Ag1 N1 V2(0001) surface [P63/mmc, #194] | an ML model of the study of adsorption in HSE06 (starting from r2SCAN's structures) | Ead of O using HSE06: -0.10 eV
Hf1 N1 O3 Ta1(11-2) surface [Cm, #8] | ML-r²SCAN | DFT-r2SCAN adsorption energy of atomic hydrogen: 0.03 eV
Co3 Se4(111) surface [Fd-3m, #227] | an ML model of the study of adsorption in HSE06+D4 (starting from r2SCAN's structures) | energy of adsorption of OH from the D4-corrected HSE06 hybrid functional: 0.57 eV
Co6 Sc3 Y1 Zn2(011) surface [Imm2, #44] | ML-RPBE | RPBE adsorption energy of H: -0.71 eV
Hf1 Li4 Te4(100) surface [I-42m, #121] | an ML model of the study of adsorption in HSE06+D4 (starting from r2SCAN+rVV10's structures) | energy of adsorption of CO from the D4-corrected HSE06 hybrid functional: -0.55 eV
La2 Rh2 Sb1(110) surface [P4/mbm, #127] | ML-RPBE | RPBE adsorption energy of Cl: -1.95 eV
Ba1 C4 Ti3(100) surface [Pm-3m, #221] | ML-RPBE | RPBE adsorption energy of H: -0.95 eV
BeCuWO4 [P4122], (110) surface | ML-RPBE | RPBE adsorption energy of N: 0.45 eV
Fe1 Ru1 Sc1 Ta1(311) surface [F-43m, #216] | an ML model of the study of adsorption in HSE06+D4 (starting from r2SCAN's structures) | H* adsorption energy ΔE_ads (hybrid DFT, HSE06+D4): -1.30 eV
C1 Te4 Y5(001) surface [I4/m, #87] | ML-RPBE | RPBE adsorption energy of N: -1.39 eV
Mn1 Nb1 Ru1 Sn1(211) surface [F-43m, #216] | ML-RPBE | RPBE adsorption energy of S: -2.45 eV
As3 Cu2 Y1 Zr1(0001) surface [R3m, #160] | ML-r²SCAN | DFT-r2SCAN adsorption energy of atomic hydrogen: 0.69 eV
K2Hf3Se6 [C2/m], (131) surface | ML-RPBE | RPBE adsorption energy of O: -0.80 eV
Se2Cu3 [Cmcm], (101) surface | ML-RPBE | RPBE adsorption energy of S: 0.49 eV
Ag2 Ba1 Sb1(010) surface [Pmma, #51] | an ML model of the study of adsorption in HSE06 (starting from r2SCAN+rVV10's structures) | Ead of S using HSE06: -1.25 eV
Al1 O3 Y1(130) surface [Imma, #74] | ML-RPBE | RPBE adsorption energy of C: 4.61 eV